Machine-learning estimates, not calculations

## monoclinic HfO2 (space group P21/c), Ti_Hf-Cu_i complex
ML-estimated HSE06 results
remark: shallow levels aren't counted
CBM-referenced depth of ε(0/-1): 0.74 eV

## α-Al2O3, nearest-neighbor pair of an extra, interstitial K atom and substitutional Hf on the Al sublattice
ML-estimated HSE06 results
binding energy (positive if they attract) (Hf_Al(+1) + K_i(+1) → Hf_Al–K_i(+2)): -0.24 eV

## cubic InP (space group F-43m), complex of P substituting for In and Ga occupying one P site at nearest-neighbour separation
estimated HSE06 results
binding energy with the Fermi level at mid-gap: 1.77 eV

## cubic BN, 1NN complex of an interstitial O atom with Y occupying one B site
ML-HSE06 results
complex binding energy, Y_B(0) + O_i(0) → Y_B–O_i(0): 0.93 eV

## wurtzite GaN (space group P63mc), Be on Ga's site next to interstitial Mn
surrogate HSE06 results
remark: shallow levels aren't counted
distance of the +2/+1 level below the conduction band: 1.8 eV

## hexagonal La2O3, Fe on La's site next to interstitial N
ML-predicted HSE06 results
neutral complex dissociation energy: 0.94 eV

## SiGe, ordered as zinc blende (the real alloy is random), nearest-neighbour pair of the C-on-Si substitution and O substituting for Ge
ML-predicted HSE06 results
binding energy of the +1 complex: 0.84 eV

## monoclinic ZrO2 (space group P21/c), Cr_i defect with N at a site normally held by O as its nearest neighbour
surrogate HSE06 results
binding energy (positive if they attract) (N_O(-1) + Cr_i(-1) → N_O–Cr_i(-2)): 0 eV

## HfZrO4 (space group Pc), nearest-neighbor pair of Na substituting for Zr and a La_Hf substitution, an ordered alloy
ML-estimated HSE06 results
remark: shallow levels aren't counted
position of the 0/-1 level above the VBM: 1.02 eV

## 4H-SiC, In_i in charge state +1
ML-HSE06 results
migration energy: 2.17 eV

## alpha-quartz GeO2 (space group P3121), complex of substitutional aluminum on the germanium sublattice and a fluorine interstitial
surrogate HSE06 results
defect-pair binding energy for Al_Ge(0) + F_i(+1) → Al_Ge–F_i(+1): 0.9 eV

## Ga2O3, mobile interstitial Re carrying total charge +3, β-phase
ML-r2SCAN results
kinetic barrier to long-range diffusion: 1.53 eV

## anatase TiO2, +2 state of Co atom at an interstitial site
ML-predicted HSE06 results
rate-limiting migration barrier: 0.82 eV

## C (space group Fd-3m), extra Na atom between lattice sites in the first coordination shell of N at an interstitial site
ML-predicted HSE06 results
stabilization energy of the pair in N_i(0) + Na_i(+1) → N_i–Na_i(+1): 1.08 eV

## Si-I, Ru-on-Si substitution adjacent to one Ni atom in place of a host Si atom
ML-HSE06 results
binding energy associated with Ni_Si(-1) + Ru_Si(0) → Ni_Si–Ru_Si(-1): 1.2 eV

## InGaZnO4 (space group P2/m), La_Zn-La_Zn complex, an ordered alloy
ML-predicted HSE06 results
binding energy (positive if they attract) (Fermi level at mid-gap): -0.2 eV